compound  symmetry  theory  static k value
AsRbZn  P6$_3$/mmc  ML-r2SCAN and r2SCAN+rVV10  11.8
HfO$_{16}$Zr$_7$  I$\bar{4}$m2  ML-r2SCAN and r2SCAN+rVV10  55.5
CuF$_4$Ni  Cmmm  ML-r2SCAN+U and HSE06  5.72
HfPbSi2O7  C2  ML-DFT (r2SCAN)  22.4
Br$_9$In$_5$Nb$_2$O$_4$  Immm  ML-r2SCAN and r2SCAN+rVV10  32.1
O$_6$W$_2$Zn  P2$_1$/c  ML-r2SCANh  30.5
Cs$_2$O$_{10}$Te$_3$  C2/c  ML-r2SCANh  10.4
As$_4$OsSi$_4$  P1  ML-DFT (r2SCAN)  16.9